Task: estimate the ML-r²SCAN result for ordered AlSb$_{0.5}$P$_{0.5}$ [I$\bar{4}$2d, tetragonal].
Answer: estimated band gap with SOC 1.40 eV